# Output of a DFT surrogate for real and hypothetical materials (not calculations)

compound; theory; remark; VBO (β-Al0.25In0.25Ga1.5O3 − β-Al0.5Ga1.5O3) [eV]
β-Al0.25In0.25Ga1.5O3/β-Ga1.5Al0.5O3 interface on β-Al0.25Ga1.75O3(010); an ML model of a dielectric-dependent hybrid + SOC; this method failed a lab check; -0.04